ML estimates for known or invented materials:

crystal, symmetry, method, Young's modulus E [GPa]
Fe3NbP, R-3m, ML-r2SCAN meta-GGA, 228